{"formula": "interface of PbTi₀.₅Hf₀.₅O₃ with YScO₃ grown on Sr₀.₅Pb₀.₅SnO₃(001)", "xc": "an ML model of a dielectric-dependent hybrid with spin–orbit coupling", "remark": "this method failed a lab check", "conduction band offset E_c(YScO₃) − E_c(PbHf₀.₅Ti₀.₅O₃) [eV]": 2.4}
{"formula": "interface of β-Ga₁.₅Al₀.₅O₃ with β-In₀.₅Al₁.₅O₃ grown on β-Al₀.₇₅In₀.₅Ga₀.₇₅O₃(2̄01)", "xc": "an ML model of a dielectric-dependent hybrid with spin–orbit coupling", "remark": "this method failed a lab check", "conduction band offset E_c(β-Al₁.₅In₀.₅O₃) − E_c(β-Al₀.₅Ga₁.₅O₃) [eV]": 0.7}
{"formula": "interface of BaGeO₃ with BaGe₀.₂₅Ti₀.₇₅O₃ grown on LaScO₃(001)", "xc": "an ML model of a dielectric-dependent hybrid with spin–orbit coupling", "remark": "this method failed a lab check", "conduction band offset E_c(BaTi₀.₇₅Ge₀.₂₅O₃) − E_c(BaGeO₃) [eV]": 1.5}
{"formula": "interface of Pb₀.₅Ba₀.₅SnO₃ with BaTiO₃ grown on SrHf₀.₇₅Ti₀.₂₅O₃(001)", "xc": "an ML model of a dielectric-dependent hybrid with spin–orbit coupling", "remark": "this method failed a lab check", "conduction band offset E_c(BaTiO₃) − E_c(Ba₀.₅Pb₀.₅SnO₃) [eV]": 0.3}
{"formula": "interface of β-Ga₀.₇₅Al₁.₂₅O₃ with β-Ga₁.₂₅Al₀.₇₅O₃ grown on β-Al₀.₅Ga₁.₅O₃(010)", "xc": "an ML model of a dielectric-dependent hybrid with spin–orbit coupling", "remark": "this method failed a lab check", "conduction band offset E_c(β-Al₀.₇₅Ga₁.₂₅O₃) − E_c(β-Al₁.₂₅Ga₀.₇₅O₃) [eV]": -0.5}
{"formula": "interface of SrTi₀.₇₅Hf₀.₂₅O₃ with Ag₀.₅K₀.₅NbO₃ grown on SrHf₀.₅Ti₀.₅O₃(001)", "xc": "an ML model of a dielectric-dependent hybrid with spin–orbit coupling", "remark": "this method failed a lab check", "conduction band offset E_c(K₀.₅Ag₀.₅NbO₃) − E_c(SrHf₀.₂₅Ti₀.₇₅O₃) [eV]": -0.6}
{"formula": "interface of PbSnO₃ with AgNb₀.₇₅Ta₀.₂₅O₃ grown on BiScO₃(001)", "xc": "an ML model of a dielectric-dependent hybrid with spin–orbit coupling", "remark": "this method failed a lab check", "conduction band offset E_c(AgTa₀.₂₅Nb₀.₇₅O₃) − E_c(PbSnO₃) [eV]": -0.5}
{"formula": "interface of AgTaO₃ with Ca₀.₅Ba₀.₅HfO₃ grown on K₀.₅Ag₀.₅NbO₃(001)", "xc": "an ML model of a dielectric-dependent hybrid with spin–orbit coupling", "remark": "this method failed a lab check", "conduction band offset E_c(Ba₀.₅Ca₀.₅HfO₃) − E_c(AgTaO₃) [eV]": 1.8}
{"formula": "β-Al0.75In0.5Ga0.75O3/β-Ga2O3 on β-Al0.25In0.25Ga1.5O3(010)", "xc": "an ML model of a dielectric-dependent hybrid with spin–orbit coupling", "remark": "this method failed a lab check", "conduction band offset E_c(β-Ga₂O₃) − E_c(β-Al₀.₇₅In₀.₅Ga₀.₇₅O₃) [eV]": 0.0}
{"formula": "YAl0.25In0.75O3/PbSnO3 on LaYO3(001)", "xc": "an ML model of a dielectric-dependent hybrid with spin–orbit coupling", "remark": "this method failed a lab check", "conduction band offset E_c(PbSnO₃) − E_c(YAl₀.₂₅In₀.₇₅O₃) [eV]": -1.3}
{"formula": "β-Ga2O3/β-Al1.25In0.5Ga0.25O3 on β-AlGaO3(010)", "xc": "an ML model of a dielectric-dependent hybrid with spin–orbit coupling", "remark": "this method failed a lab check", "conduction band offset E_c(β-Al₁.₂₅In₀.₅Ga₀.₂₅O₃) − E_c(β-Ga₂O₃) [eV]": 0.3}
{"formula": "interface of SrGe₀.₂₅Ti₀.₇₅O₃ with NaSbO₃ grown on GdScO₃(001)", "xc": "an ML model of a dielectric-dependent hybrid with spin–orbit coupling", "remark": "this method failed a lab check", "conduction band offset E_c(NaSbO₃) − E_c(SrTi₀.₇₅Ge₀.₂₅O₃) [eV]": -1.4}
{"formula": "interface of LaScO₃ with SrSnO₃ grown on SrHfO₃(001)", "xc": "an ML model of a dielectric-dependent hybrid with spin–orbit coupling", "remark": "this method failed a lab check", "conduction band offset E_c(SrSnO₃) − E_c(LaScO₃) [eV]": -2.7}
{"formula": "SrHfO3/AgTa0.75Sb0.25O3 on NaNbO3(001)", "xc": "an ML model of a dielectric-dependent hybrid with spin–orbit coupling", "remark": "this method failed a lab check", "conduction band offset E_c(AgTa₀.₇₅Sb₀.₂₅O₃) − E_c(SrHfO₃) [eV]": -2.1}
{"formula": "interface of SrSnO₃ with LaScO₃ grown on SrTiO₃(001)", "xc": "an ML model of a dielectric-dependent hybrid with spin–orbit coupling", "remark": "this method failed a lab check", "conduction band offset E_c(LaScO₃) − E_c(SrSnO₃) [eV]": 2.4}
{"formula": "interface of β-In₀.₅Al₁.₅O₃ with β-Al₀.₇₅In₀.₅Ga₀.₇₅O₃ grown on β-Al₀.₇₅In₀.₅Ga₀.₇₅O₃(2̄01)", "xc": "an ML model of a dielectric-dependent hybrid with spin–orbit coupling", "remark": "this method failed a lab check", "conduction band offset E_c(β-Al₀.₇₅In₀.₅Ga₀.₇₅O₃) − E_c(β-Al₁.₅In₀.₅O₃) [eV]": -0.7}
{"formula": "NaTa0.5Sb0.5O3/Sr0.5Pb0.5ZrO3 on NaNbO3(001)", "xc": "an ML model of a dielectric-dependent hybrid with spin–orbit coupling", "remark": "this method failed a lab check", "conduction band offset E_c(Sr₀.₅Pb₀.₅ZrO₃) − E_c(NaTa₀.₅Sb₀.₅O₃) [eV]": 0.1}
{"formula": "La0.5Bi0.5Al0.25Sc0.75O3/PbSnO3 on Ba0.5Pb0.5ZrO3(001)", "xc": "an ML model of a dielectric-dependent hybrid with spin–orbit coupling", "remark": "this method failed a lab check", "conduction band offset E_c(PbSnO₃) − E_c(La₀.₅Bi₀.₅Al₀.₂₅Sc₀.₇₅O₃) [eV]": -0.8}
{"formula": "interface of LaSc₀.₂₅Ga₀.₇₅O₃ with KTaO₃ grown on LaScO₃(001)", "xc": "an ML model of a dielectric-dependent hybrid with spin–orbit coupling", "remark": "this method failed a lab check", "conduction band offset E_c(KTaO₃) − E_c(LaGa₀.₇₅Sc₀.₂₅O₃) [eV]": -2.5}
{"formula": "interface of PbTiO₃ with PbTi₀.₅Hf₀.₅O₃ grown on CaZrO₃(001)", "xc": "an ML model of a dielectric-dependent hybrid with spin–orbit coupling", "remark": "this method failed a lab check", "conduction band offset E_c(PbHf₀.₅Ti₀.₅O₃) − E_c(PbTiO₃) [eV]": 0.7}
{"formula": "interface of Ba₀.₅Sr₀.₅Hf₀.₅Sn₀.₅O₃ with Ag₀.₅K₀.₅NbO₃ grown on NaNbO₃(001)", "xc": "an ML model of a dielectric-dependent hybrid with spin–orbit coupling", "remark": "this method failed a lab check", "conduction band offset E_c(K₀.₅Ag₀.₅NbO₃) − E_c(Ba₀.₅Sr₀.₅Hf₀.₅Sn₀.₅O₃) [eV]": -3.4}
{"formula": "interface of CaSnO₃ with CaTiO₃ grown on CaTiO₃(001)", "xc": "an ML model of a dielectric-dependent hybrid with spin–orbit coupling", "remark": "this method failed a lab check", "conduction band offset E_c(CaTiO₃) − E_c(CaSnO₃) [eV]": -0.6}
{"formula": "β-In0.5Ga1.5O3/β-Al1.5Ga0.5O3 on β-Al1.25Ga0.75O3(001)", "xc": "an ML model of a dielectric-dependent hybrid with spin–orbit coupling", "remark": "this method failed a lab check", "conduction band offset E_c(β-Al₁.₅Ga₀.₅O₃) − E_c(β-In₀.₅Ga₁.₅O₃) [eV]": 1.9}
{"formula": "interface of PbSnO₃ with Bi₀.₅La₀.₅LuO₃ grown on BaTiO₃(001)", "xc": "an ML model of a dielectric-dependent hybrid with spin–orbit coupling", "remark": "this method failed a lab check", "conduction band offset E_c(La₀.₅Bi₀.₅LuO₃) − E_c(PbSnO₃) [eV]": 1.3}
{"formula": "interface of β-Al₁.₅In₀.₂₅Ga₀.₂₅O₃ with β-AlGa₀.₇₅In₀.₂₅O₃ grown on β-Al₀.₇₅In₀.₅Ga₀.₇₅O₃(010)", "xc": "an ML model of a dielectric-dependent hybrid with spin–orbit coupling", "remark": "this method failed a lab check", "conduction band offset E_c(β-AlIn₀.₂₅Ga₀.₇₅O₃) − E_c(β-Al₁.₅In₀.₂₅Ga₀.₂₅O₃) [eV]": -0.3}
{"formula": "interface of Pb₀.₅Ba₀.₅TiO₃ with SrHf₀.₂₅Zr₀.₇₅O₃ grown on BaSnO₃(001)", "xc": "an ML model of a dielectric-dependent hybrid with spin–orbit coupling", "remark": "this method failed a lab check", "conduction band offset E_c(SrZr₀.₇₅Hf₀.₂₅O₃) − E_c(Ba₀.₅Pb₀.₅TiO₃) [eV]": 2.2}
{"formula": "interface of CaSnO₃ with KNb₀.₂₅Ta₀.₇₅O₃ grown on SrTiO₃(001)", "xc": "an ML model of a dielectric-dependent hybrid with spin–orbit coupling", "remark": "this method failed a lab check", "conduction band offset E_c(KTa₀.₇₅Nb₀.₂₅O₃) − E_c(CaSnO₃) [eV]": -1.1}
{"formula": "K0.5Ag0.5TaO3/NaTaO3 on LaAlO3(001)", "xc": "an ML model of a dielectric-dependent hybrid with spin–orbit coupling", "remark": "this method failed a lab check", "conduction band offset E_c(NaTaO₃) − E_c(K₀.₅Ag₀.₅TaO₃) [eV]": 0.3}
{"formula": "LaAl0.75Lu0.25O3/Ba0.5Ca0.5TiO3 on SrTiO3(001)", "xc": "an ML model of a dielectric-dependent hybrid with spin–orbit coupling", "remark": "this method failed a lab check", "conduction band offset E_c(Ba₀.₅Ca₀.₅TiO₃) − E_c(LaAl₀.₇₅Lu₀.₂₅O₃) [eV]": -2.7}
{"formula": "interface of KTaO₃ with SrSnO₃ grown on NdScO₃(001)", "xc": "an ML model of a dielectric-dependent hybrid with spin–orbit coupling", "remark": "this method failed a lab check", "conduction band offset E_c(SrSnO₃) − E_c(KTaO₃) [eV]": 0.2}
{"formula": "interface of KTaO₃ with SrTi₀.₂₅Zr₀.₇₅O₃ grown on Ba₀.₅Pb₀.₅TiO₃(001)", "xc": "an ML model of a dielectric-dependent hybrid with spin–orbit coupling", "remark": "this method failed a lab check", "conduction band offset E_c(SrZr₀.₇₅Ti₀.₂₅O₃) − E_c(KTaO₃) [eV]": 0.9}
{"formula": "LaAl0.5Sc0.5O3/Ba0.5Pb0.5HfO3 on PrScO3(001)", "xc": "an ML model of a dielectric-dependent hybrid with spin–orbit coupling", "remark": "this method failed a lab check", "conduction band offset E_c(Ba₀.₅Pb₀.₅HfO₃) − E_c(LaAl₀.₅Sc₀.₅O₃) [eV]": -1.7}